Surrogate-model predictions

Q: What does estimated HSE06 give for Re on W's site next to Sr on W's site in bulk 2H-WSe2?
A: The binding energy of the complex formed via Re_W(+1) + Sr_W(-1) → Re_W–Sr_W(0) is 0.7 eV.

Task: estimate the ML-predicted HSE06 result for W at a site normally held by Hf directly beside substitutional W on the Hf site in polar orthorhombic HfO2 (space group Pca21) (remark: shallow levels aren't counted).
Answer: transition level above valence band (+1/0) 3.56 eV

Task: estimate the ML-estimated HSE06 result for Sc on Si's site next to interstitial C in α-quartz SiO2 (space group P3221).
Answer: binding energy (positive if they attract) (Fermi level at mid-gap) 1.38 eV

Q: What does ML-HSE06 give for vacancy-assisted Ca on Al sites (with V_Al) carrying total charge -4 in zinc-blende AlAs?
A: The hopping barrier for long-range diffusion is 2.2 eV.

Q: What does ML-estimated HSE06 give for Ag in place of one Zn atom next to Nb at a Zn site in B4 ZnO (remark: shallow levels aren't counted)?
A: The (+1/0) level measured from the valence band maximum is 2.46 eV.

Q: What does ML-estimated HSE06 give for Ti substituting for W as a nearest neighbour of an extra Mn atom between lattice sites in tungstenite (WS2) (space group P63/mmc)?
A: The binding energy of the +1 complex is 1.64 eV.

Q: What does ML-estimated HSE06 give for carbon in place of one zirconium atom paired with yttrium substituting for zirconium in monoclinic ZrO2 (space group P21/c)?
A: The charge-conserving binding energy for C_Zr(+1) + Y_Zr(0) → C_Zr–Y_Zr(+1) is 1.05 eV.

Q: What does ML-estimated HSE06 give for C substituting for Te next to In at a Cd site in zinc-blende CdTe (remark: shallow levels aren't counted)?
A: The ε(+1/-1) above the valence band maximum is 0.18 eV.

Q: What does estimated HSE06 give for interstitial N directly beside Re at a site normally held by Zr in Hf0.5Zr0.5O2 in hafnia's polar orthorhombic form, with Hf and Zr in alternate (001) planes?
A: The pair binding energy at total charge -1 is 0.41 eV.

Task: estimate the surrogate HSE06 result for Sn on Si's site next to interstitial Si in β-Si3N4 (space group P63/m).
Answer: binding energy (attraction positive) for Sn_Si(-2) + Si_i(0) → Sn_Si–Si_i(-2) 1.8 eV

Q: What does ML-predicted HSE06 give for the 1NN complex of one N atom in place of a host O atom with Ba occupying one Si site in hafnon, HfSiO4 (remark: shallow levels aren't counted)?
A: The 0/-1 ionization level above the VBM is 2.68 eV.

Task: estimate the ML-HSE06 result for the Be_i-Cu_i pair in cubic GaAs.
Answer: binding energy in the neutral charge state 0.79 eV

Q: What does estimated HSE06 give for substitutional Ni on the Mg sublattice diffusing with a Mg vacancy in charge state 0 in MgO (rock-salt)?
A: The migration enthalpy is 2.54 eV.

Q: What does surrogate HSE06 give for antimony at a germanium site beside niobium at a germanium site in alpha-quartz GeO2?
A: The energy lowering upon pairing, Nb_Ge(+1) + Sb_Ge(+1) → Nb_Ge–Sb_Ge(+2) is -0.52 eV.

Task: estimate the ML-estimated HSE06 result for Si on Al's site next to W on La's site in rhombohedral LaAlO3 (remark: shallow levels aren't counted).
Answer: ε(+1/0) above the valence band maximum 4.65 eV

Q: What does ML-predicted HSE06 give for a complex of a lithium atom occupying a silicon site and sulfur substituting for oxygen in orthorhombic Si2N2O?
A: The binding energy of the complex formed via Li_Si(-2) + S_O(0) → Li_Si–S_O(-2) is 1.78 eV.